Surrogate-model predictions

At the ML-HSE06 level, the 1NN complex of the Mo_Si substitutional defect with Ca substituting for Si in ZrSiO4 [I41/amd] shows an energy gain upon Ca_Si(-2) + Mo_Si(+2) → Ca_Si–Mo_Si(0) of 1.44 eV.
According to estimated HSE06, the nearest-neighbour configuration of a single F atom replacing C and one Ni atom in an interstitial position in 4H-SiC (remark: shallow levels aren't counted) has a +2/+1 level, VBM-referenced of 1.05 eV.
According to ML-r2SCAN, Be_int, q = +2 in zinc-blende GaP has an activation energy for migration of 0.68 eV.
According to estimated HSE06, S at a site normally held by N adjacent to P substituting for N in wurtzite AlN has a fixed-charge binding energy for P_N(+1) + S_N(+1) → P_N–S_N(+2) of -0.32 eV.
At the ML-estimated HSE06 level, substitutional Zn on the Sn site next to B occupying one Sn site in rutile SnO2 [P42/mnm] (remark: shallow levels aren't counted) shows a thermodynamic charge transition level (0/-1) from the valence band of 1.14 eV.
At the surrogate HSE06 level, a complex of W at a site normally held by Mo and La occupying one Mo site at nearest-neighbour separation in bulk 2H-MoS2 (remark: shallow levels aren't counted) shows an energy of the +1/0 transition above the valence band top of 0.03 eV.
According to ML-estimated HSE06, a single C atom replacing O adjacent to As occupying one Ga site in β-Ga2O3 has a binding energy for E_F pinned at the conduction band's bottom of 1.14 eV.
According to surrogate HSE06, a complex of substitutional Li on the Al sublattice and Li at an Al site in α-Al2O3 (remark: shallow levels aren't counted) has a location of ε(+1/0) above the valence band edge of 0.6 eV.
At the estimated HSE06 level, a single Cu interstitial directly beside the Sn-on-Hf substitution in HfO2 [Pca21] shows an energy lowering upon pairing, Sn_Hf(-2) + Cu_i(-1) → Sn_Hf–Cu_i(-3) of 0.48 eV.
According to ML-predicted HSE06, one Mn atom in an interstitial position immediately neighbouring the O_i defect in cubic In2O3 has a binding energy with pair and constituents neutral of 1.74 eV.
According to surrogate HSE06, a single Be atom replacing Si in the first coordination shell of an empty Si lattice site in α-quartz SiO2 has a charge-conserving binding energy for Be_Si(-2) + v_Si(-4) → Be_Si–v_Si(-6) of -3.25 eV.
According to surrogate HSE06, O on Ge's site next to Sn on Ge's site in diamond-cubic Ge [Fd-3m] has a binding energy evaluated at the valence band's top of 0.54 eV.
According to ML-estimated HSE06, Hf substituting for Ga directly beside a single Ge atom replacing Ga in wurtzite GaN has an energy released by the reaction Ge_Ga(+1) + Hf_Ga(+1) + 2 e⁻ → Ge_Ga–Hf_Ga(0) of -0.43 eV.
At the ML-estimated r2SCAN level, migration of interstitial Sb in CdTe [F-43m] (zinc-blende, charge +5) shows a rate-limiting migration barrier of 1.67 eV.
At the surrogate HSE06 level, a nearest-neighbor pair of a S atom occupying an O site and Ga on the Zn site in InGaZnO4 [P2/m] (an ordered alloy) (remark: shallow levels aren't counted) shows a transition level above valence band (+5/+3) of 0.1 eV.
According to surrogate HSE06, a H interstitial beside La on the Si site in silicon (remark: shallow levels aren't counted) has a transition level above valence band (+2/+1) of 0.13 eV.
According to estimated HSE06, an extra H atom between lattice sites adjacent to the Co_i defect in wurtzite ZnO (remark: shallow levels aren't counted) has a thermodynamic +2/0 level above the valence band of 2.53 eV.
According to ML-predicted HSE06, a single Ga atom replacing As adjacent to an extra Na atom between lattice sites in zinc-blende GaAs [F-43m] has a binding energy in the neutral charge state of 1.45 eV.
According to estimated DFT-HSE06, a defect pair of substitutional rhenium on the boron site and vanadium at an interstitial site in h-BN (remark: shallow levels aren't counted) has a trap level Et − Ev (+2/+1) of 1.59 eV.
At the ML-HSE06 level, a complex of magnesium in place of one hafnium atom and interstitial beryllium in HfZrO4 [Pc] (an ordered alloy) (remark: shallow levels aren't counted) shows a ε(0/-2) above the valence band maximum of 4.95 eV.
At the estimated HSE06 level, vacancy-mediated Ta diffusion in CaF2 [Fm-3m] (fluorite-type, on Ca's site, paired with a vacancy of Ca, charge -1) shows a long-range migration barrier of 2.62 eV.
At the ML-predicted HSE06 level, a complex of nickel in place of one silicon atom and a vacancy on the nitrogen site in orthorhombic Si2N2O shows a pair binding energy for a Fermi level at the valence band's top of 2.35 eV.
At the estimated HSE06 level, the 1NN complex of substitutional La on the Ge site with Ag at a site normally held by Ge in SiGe, ordered as zinc blende (the real alloy is random) shows a binding energy (positive if they attract) (Ag_Ge(0) + La_Ge(0) → Ag_Ge–La_Ge(0)) of 0.82 eV.
According to ML-HSE06, the -1 state of the Re_C–V_C complex in diamond has a hopping barrier for long-range diffusion of 7.59 eV.
According to ML-HSE06, W occupying one La site directly beside substitutional Y on the La site in hexagonal La2O3 has a binding energy (positive if they attract) (between neutral defects) of 0.13 eV.
According to surrogate HSE06, the 1NN complex of F at an interstitial site with one F atom in an interstitial position in tetragonal SrTiO3 (remark: shallow levels aren't counted) has a 0/-2 thermodynamic level (from VBM) of 1.04 eV.
According to ML-estimated HSE06, the Li_Si-Si_N complex in β-Si3N4 has an association energy for Li_Si(-2) + Si_N(+1) → Li_Si–Si_N(-1) of 4.06 eV.